These calculated values have been blurred a little, so none is exact

{"compound": "Hf0.5Zr0.5O2 in hafnia's polar orthorhombic form, with Hf and Zr in alternate (001) planes", "system": "Al occupying one Zr site next to C at a site normally held by O", "method": "approximate HSE06", "remark": "the host may rearrange around Al_Zr–C_O(+5); Al_Zr–C_O(+5) may not be converged", "+5/+3 level below the conduction band minimum [eV]": 3.41}
{"compound": "monoclinic HfO2", "system": "one Li atom in an interstitial position as a nearest neighbour of Lu at a site normally held by Hf", "method": "approximate HSE06", "remark": "some electrons of Lu_Hf–Li_i(-1) may be the host's own", "transition level above valence band (0/-1) [eV]": 5.45}
{"compound": "wurtzite GaN", "space_group": "P63mc", "system": "Mn_Ga-V_Ga complex", "method": "approximate HSE06", "complex binding energy for total charge +2 [eV]": 0.62}
{"compound": "Y3Al5O12", "system": "+3 state of Co_int, garnet, unpaired electrons: 4", "method": "approximate r2SCAN", "diffusion barrier (in all three dimensions) [eV]": 0.71}